Task: estimate the ML-DFT-r2SCAN result for LaMgAg [P-62m].
Answer: product of resistivity and mean free path 17.4 ×10⁻¹⁶ Ω m²

Q: What does ML-DFT-r2SCAN give for Mg4Ga12OsRh6 [Amm2, #38]?
A: The product of resistivity and mean free path is 22.3 ×10⁻¹⁶ Ω m².

Task: estimate the ML-DFT-r2SCAN result for TiAu2 [I4/mmm, #139].
Answer: product of resistivity and mean free path 29.0 ×10⁻¹⁶ Ω m²

Task: estimate the ML-DFT-r2SCAN result for LaFe2CuNi3As2Pt [Imm2, #44].
Answer: product of resistivity and mean free path 24.6 ×10⁻¹⁶ Ω m²

Q: What does ML-DFT-r2SCAN give for MnAg2Ga2 [I4/mmm]?
A: The product of resistivity and mean free path is 13.0 ×10⁻¹⁶ Ω m².

Q: What does ML-DFT-r2SCAN give for SrZnCuGa [Pmmm, #47]?
A: The product of resistivity and mean free path is 13.9 ×10⁻¹⁶ Ω m².

Task: estimate the ML-DFT-r2SCAN result for Sc5CoGa2 [Cm, #8].
Answer: product of resistivity and mean free path 39.9 ×10⁻¹⁶ Ω m²

Task: estimate the ML-DFT-r2SCAN result for SmPd2Zn3 [P6/mmm, #191].
Answer: product of resistivity and mean free path 10.2 ×10⁻¹⁶ Ω m²

Task: estimate the ML-DFT-r2SCAN result for Sr2PdScO6 [I4/m, #87].
Answer: product of resistivity and mean free path 30.0 ×10⁻¹⁶ Ω m²

Q: What does ML-DFT-r2SCAN give for TiWTc [Cmcm]?
A: The product of resistivity and mean free path is 12.3 ×10⁻¹⁶ Ω m².

Task: estimate the ML-DFT-r2SCAN result for NbTi3B4 [Amm2, #38].
Answer: product of resistivity and mean free path 11.0 ×10⁻¹⁶ Ω m²

Task: estimate the ML-DFT-r2SCAN result for Zr4TaIn3 [I4/mmm, #139].
Answer: product of resistivity and mean free path 32.0 ×10⁻¹⁶ Ω m²

Q: What does ML-DFT-r2SCAN give for Al3V12Fe5Ni5 [C2/m, #12]?
A: The product of resistivity and mean free path is 23.0 ×10⁻¹⁶ Ω m².

Q: What does ML-DFT-r2SCAN give for Ca3MgSc2Si6 [Pbcm, #57]?
A: The product of resistivity and mean free path is 38.1 ×10⁻¹⁶ Ω m².

Task: estimate the ML-DFT-r2SCAN result for AgZnAl4 [C2/m].
Answer: product of resistivity and mean free path 7.8 ×10⁻¹⁶ Ω m²

Q: What does ML-DFT-r2SCAN give for CrAu4Si2Al [R-3m, #166]?
A: The product of resistivity and mean free path is 18.2 ×10⁻¹⁶ Ω m².

Task: estimate the ML-DFT-r2SCAN result for Ge2RhIr [Pmmm, #47].
Answer: product of resistivity and mean free path 12.6 ×10⁻¹⁶ Ω m²

Q: What does ML-DFT-r2SCAN give for LaMgZr2 [I4/mmm, #139]?
A: The product of resistivity and mean free path is 16.4 ×10⁻¹⁶ Ω m².

Q: What does ML-DFT-r2SCAN give for LuThIr4 [Pm-3m]?
A: The product of resistivity and mean free path is 13.9 ×10⁻¹⁶ Ω m².

Task: estimate the ML-DFT-r2SCAN result for Ba5Pd2Ag [I4/mcm, #140].
Answer: product of resistivity and mean free path 40.3 ×10⁻¹⁶ Ω m²

Q: What does ML-DFT-r2SCAN give for MgGeRh2 [P4/mmm, #123]?
A: The product of resistivity and mean free path is 17.2 ×10⁻¹⁶ Ω m².

Q: What does ML-DFT-r2SCAN give for V3WPd4 [Cmmm, #65]?
A: The product of resistivity and mean free path is 13.4 ×10⁻¹⁶ Ω m².

Q: What does ML-DFT-r2SCAN give for ScLuAl3 [Pnma, #62]?
A: The product of resistivity and mean free path is 18.6 ×10⁻¹⁶ Ω m².

Task: estimate the ML-DFT-r2SCAN result for PrGeAg [Imma, #74].
Answer: product of resistivity and mean free path 49.4 ×10⁻¹⁶ Ω m²